# Properties predicted by machine learning (not first-principles results)

ZnMoO3F2 (space group Cmcm), substitutional silicon impurity at the oxygen site (Si_O) by ML-HSE06 hybrid DFT (remark: further charges may be stable) => (+1/0) defect level above the top of the valence band 3.74 eV
Sc2Si2O7 (space group C2/m), substitutional cobalt impurity at the scandium site (Co_Sc) by ML-HSE06 hybrid DFT (remark: further charges may be stable) => (+1/0) defect level above the top of the valence band 0.40 eV
SrCuScSe2S (space group Cmcm), substitutional cadmium impurity at the copper site (Cd_Cu) by ML-HSE06 hybrid DFT (remark: further charges may be stable) => (+1/0) defect level above the top of the valence band 1.60 eV
AlP (space group F-43m), substitutional oxygen impurity at the phosphorus site (O_P) by ML-HSE06 hybrid DFT (remark: further charges may be stable) => (+1/0) defect level above the top of the valence band 1.45 eV
LiBSe2 (space group I-42d), substitutional ruthenium impurity at the lithium site (Ru_Li) by ML-r2SCAN with HSE06 band edges (remark: further charges may be stable) => (+1/0) defect level above the top of the valence band 1.15 eV
AgBi2Te3H (space group P21/m), bismuth on the silver site (Bi_Ag) by ML-HSE06 hybrid DFT (remark: further charges may be stable) => (+1/0) defect level above the top of the valence band 0.80 eV
BaSe (space group Fm-3m), substitutional mercury impurity at the barium site (Hg_Ba) by ML-HSE06 hybrid DFT (remark: further charges may be stable) => (+1/0) defect level above the top of the valence band 0.15 eV
PbTcO3 (space group R-3c), substitutional fluorine impurity at the oxygen site (F_O) by ML-DD-RSH-CAM (remark: further charges may be stable) => (+1/0) defect level above the top of the valence band 1.97 eV